Machine-learning estimates, not calculations

neodymium antimonide (100) on Ta3B2(110)
functional: ML-r2SCAN+rVV10
work of separation: 2.5 J/m²

Ti2GaC(0001) on AlGaN2(110) [wurtzite (10-10)]
functional: ML-r2SCAN+rVV10
remark: this method failed a lab check: work of separation
work of separation: 3.9 J/m²